Correction: the ML-estimated band gap E_g of PbZr0.74Ti0.26O3 is 3.99 electronvolts.
The ML-estimated highest phonon frequency of Sc2C2, for what it's worth, is 88.0 meV.
What's the ML-estimated bandgap of InOCl0.1I0.9? It's 1.9 eV.
The ML-estimated Debye characteristic temperature of LaLuS2O [P4/nmm, #129] has a value of 260 K.